{"compound": "CaNi3Ti4O12 (calcium nickel titanium oxide)", "space_group": "Im-3, No. 204", "system": "(100) slab", "method": "ML-DFT (r2SCAN)", "ionization energy [eV]": 5.54}
{"compound": "TaNb2N5", "space_group": "Cmc21", "system": "(110) surface", "method": "ML-DFT (r2SCAN)", "ionization energy [eV]": 5.83}
{"compound": "RbIn3S5 (rubidium indium sulfide)", "space_group": "P2/m, No. 10", "system": "(100) slab", "method": "ML-r2SCAN+rVV10", "ionization energy [eV]": 5.54}
{"compound": "Li2TbYTe4 (lithium terbium yttrium telluride)", "space_group": "C2/c, No. 15", "system": "(100) slab", "method": "ML-r2SCAN+rVV10", "remark": "4f levels left out", "ionization energy [eV]": 5.14}
{"compound": "(10-1) LuScSiO5 surface", "space_group": "C2/c, No. 15", "method": "ML-DFT (r2SCAN)", "ionization energy [eV]": 6.99}
{"compound": "(010) ScIn2O3F3 surface", "space_group": "Pca21, No. 29", "method": "ML-DFT (r2SCAN)", "ionization energy [eV]": 7.76}
{"compound": "CuHgSeI", "space_group": "Pmma", "system": "(001) surface", "method": "ML-r2SCAN+rVV10", "ionization energy [eV]": 5.30}
{"compound": "(102) BeZnGe2N4 surface", "space_group": "I-42m, No. 121", "method": "ML-r2SCAN+rVV10", "ionization energy [eV]": 5.70}